Compound, Symmetry, Case, Functional, Remark, "Defect's formation energy in mid-gap, under the growth that favours it [eV]"
Sc4Cd2Ge3O12, P2/m, K_{i} defect, "an ML model of the study of a defect (r2SCAN, against HSE06's band edges)", further charges may be stable, 2.58